# Predictions of a model fitted to DFT for possibly hypothetical materials

ML-r2SCAN+U run on Ba3V(BO3)3 (space group P42/nmc, tetragonal), at T = 300 K finished: k_L (no isotope scattering) = 2.50 W/m·K
ML-r2SCAN run on Ba2Na3Ca4Bi3Te3 (space group R3m, rhombohedral) finished: r2SCAN electronic dielectric constant = 7.60
an ML model of a dielectric-dependent hybrid+SOC run on β-AlIn0.25Ga0.75O3/β-AlGaO3 on β-Ga2O3(001) (remark: this method failed a lab check) finished: valence band offset ΔE_v (positive if lower in the second layer) = -0.03 eV
ML-r2SCAN+rVV10 with HSE06 band edges run on CaGa4O7(20-1) [C2/c] deposited on AlGaN2(100) [Pmc21] [wurtzite (11-20)] finished: valence band offset ΔE_v (positive if lower in the substrate) = -1.12 eV